Formula & Theory & Remark & Result \\
\hline
Ba0.5Ca0.5Hf0.25Ti0.75O3/BiAl0.25Y0.75O3 on KTaO3(001) & an ML model of a dielectric-dependent hybrid with spin–orbit coupling & this method failed a lab check & valence band step from BiAl0.25Y0.75O3 to Ba0.5Ca0.5Hf0.25Ti0.75O3 -1.14 eV \\
PbZrO3/BaHfxGe1−xO3 (x = 0.75) heterojunction (substrate: LaSc0.25In0.75O3(001)) & an ML model of a dielectric-dependent hybrid with spin–orbit coupling & this method failed a lab check & valence band step from BaHf0.75Ge0.25O3 to PbZrO3 1.05 eV \\
β-Al0.25In0.25Ga1.5O3/β-(AlxGa1−x)2O3 (x = 0.75) heterojunction (substrate: β-AlGaO3(010)) & an ML model of a dielectric-dependent hybrid with spin–orbit coupling & this method failed a lab check & valence band step from β-Al1.5Ga0.5O3 to β-Al0.25In0.25Ga1.5O3 0.21 eV \\
SrHfO3/PbZrO3 on PbHfO3(001) & an ML model of a dielectric-dependent hybrid with spin–orbit coupling & this method failed a lab check & valence band step from PbZrO3 to SrHfO3 -1.29 eV \\
BaHf0.25Ti0.75O3/Ba0.5Pb0.5Zr0.75Ge0.25O3 on SrTiO3(001) & an ML model of a dielectric-dependent hybrid with spin–orbit coupling & this method failed a lab check & valence band step from Ba0.5Pb0.5Zr0.75Ge0.25O3 to BaHf0.25Ti0.75O3 -0.73 eV \\
YLuO3/LaAl0.5Y0.5O3 on LSAT(001) & an ML model of a dielectric-dependent hybrid with spin–orbit coupling & this method failed a lab check & valence band step from LaAl0.5Y0.5O3 to YLuO3 0.49 eV \\
β-Al1.25In0.5Ga0.25O3/β-Al0.25In0.25Ga1.5O3 heterojunction (substrate: β-Al0.25Ga1.75O3(001)) & an ML model of a dielectric-dependent hybrid with spin–orbit coupling & this method failed a lab check & valence band step from β-Al0.25In0.25Ga1.5O3 to β-Al1.25In0.5Ga0.25O3 -0.12 eV \\
YScO3/SrSnO3 on PbHf0.25Sn0.75O3(001) & an ML model of a dielectric-dependent hybrid with spin–orbit coupling & this method failed a lab check & valence band step from SrSnO3 to YScO3 0.75 eV \\
β-(InxGa1−x)2O3 (x = 0.25)/β-(AlxGa1−x)2O3 (x = 0.125) heterojunction (substrate: β-Al0.25In0.5Ga1.25O3(010)) & an ML model of a dielectric-dependent hybrid with spin–orbit coupling & this method failed a lab check & valence band step from β-Al0.25Ga1.75O3 to β-In0.5Ga1.5O3 -0.06 eV \\
KTa0.75Nb0.25O3/YSc0.5In0.5O3 on SrTiO3(001) & an ML model of a dielectric-dependent hybrid with spin–orbit coupling & this method failed a lab check & valence band step from YSc0.5In0.5O3 to KTa0.75Nb0.25O3 0.00 eV \\
CaZrO3/LaxBi1−xInO3 (x = 0.5) heterojunction (substrate: BaSn0.5Ge0.5O3(001)) & an ML model of a dielectric-dependent hybrid with spin–orbit coupling & this method failed a lab check & valence band step from La0.5Bi0.5InO3 to CaZrO3 -1.19 eV \\
BaxCa1−xTiO3 (x = 0.5)/LaInO3 heterojunction (substrate: K0.5Na0.5TaO3(001)) & an ML model of a dielectric-dependent hybrid with spin–orbit coupling & this method failed a lab check & valence band step from LaInO3 to Ba0.5Ca0.5TiO3 -0.02 eV \\
β-Al1.25In0.25Ga0.5O3/β-(AlxGa1−x)2O3 (x = 0.25) heterojunction (substrate: β-Al0.25Ga1.75O3(001)) & an ML model of a dielectric-dependent hybrid with spin–orbit coupling & this method failed a lab check & valence band step from β-Al0.5Ga1.5O3 to β-Al1.25In0.25Ga0.5O3 -0.22 eV \\
β-AlxIn1−xGaO3 (x = 0.5)/β-Al1.5In0.25Ga0.25O3 heterojunction (substrate: β-Ga2O3(010)) & an ML model of a dielectric-dependent hybrid with spin–orbit coupling & this method failed a lab check & valence band step from β-Al1.5In0.25Ga0.25O3 to β-Al0.5In0.5GaO3 0.40 eV \\
CaxPb1−xSnO3 (x = 0.5)/CaGeO3 heterojunction (substrate: BaTiO3(001)) & an ML model of a dielectric-dependent hybrid with spin–orbit coupling & this method failed a lab check & valence band step from CaGeO3 to Ca0.5Pb0.5SnO3 0.88 eV \\
LuGaO3/CaZrO3 on SrSnO3(001) & an ML model of a dielectric-dependent hybrid with spin–orbit coupling & this method failed a lab check & valence band step from CaZrO3 to LuGaO3 0.72 eV \\